Estimated by a model fitted to DFT

According to ML-r2SCAN+rVV10, Fd-3m LuIr2(100) on Pnma TiSi(110) has a work of separation of 4 J/m².